Estimated by a model fitted to DFT

When the first-neighbour pair formed by Mg at a site normally held by Hf and an interstitial Cr atom in Hf0.5Zr0.5O2 in hafnia's polar orthorhombic form, with Hf and Zr in alternate (001) planes is calculated with ML-estimated HSE06 (remark: shallow levels aren't counted), the (-3/-4) level measured from the valence band maximum is 5.54 eV.